Machine-learning estimates, not calculations

monoclinic Ga2O3, germanium on the gallium site paired with interstitial manganese; ML-predicted HSE06 (remark: shallow levels aren't counted); charge transition level (+4/+3) below the conduction band minimum 3.13 eV